| compound | symmetry | method | remark | result |
|---|---|---|---|---|
| AlIn12O13 | R-3 | ML-r2SCAN | - | formation energy -1.6 eV/atom |
| RuAl(110) on BaO-ended BaZrO3(001) (cubic perovskite structure) | - | ML-r²SCAN+rVV10 with HSE06 band edges | - | E_c − E_F at the interface 1.7 eV |
| film of Mo(110) on TaN-terminated Ta2N(−12−11) | - | ML-r²SCAN+rVV10 | this method failed a lab check | interface separation energy 4.7 J/m² |
| two-layer CaBr2O4 slab | - | ML-r²SCAN+rVV10 | this method failed a lab check | separation energy per unit area 0.36 J/m² |